Estimates, from a fitted model

ML-estimated band gap [eV]:
Na₄FeSi₂AsSe₉, 1.7
Cs2Sn0.4Pd0.6I2Cl2, 1.4
BaCu₂Ge₀.₂₄Sn₀.₇₆Se₄, 1.6
HgBi2O4, 2.4
CuGaOTe, 1.1
AgAl₀.₉₅Ga₀.₀₅Te₂, 2.2
Cs₂GeAs₂, 1.3
Li₆PS₅F₀.₀₃Cl₀.₉₇, 3.9
NbNO5, 3.4
CdAl₂GeSe₆, 2.5
Ca₆O₂₀Sb₃Sm₃Te, 3.9
Li₃MoO₃F₃ (R3, No. 146), 4.6
HoFe₀.₄Cr₀.₆O₃, 2.0
Bi4Ge(SeO3)4, 3.2
Cu₀.₆₆₅Ga₀.₆₁₅₉Sc₀.₀₁₉₁Ge₀.₃₆S₂, 2.3
P-1 BiZnO(AsO4), 3.3
SrMg₂As₂, 1.7
Cs0.97Na0.03La2CuSe4, 1.8
H₉S₂.₇C₉O₀.₃Cl, 2.3
Cd₀.₉₅Ca₀.₀₅TeO₃, 3.7
RbTa₀.₀₆Nb₂.₉₄Te₂O₁₂, 3.5
Ge0.2Pd0.8Bi4O7, 1.9
Pb₀.₈Ba₀.₂Se, 0.71
In0.02Ga0.98N, 3.2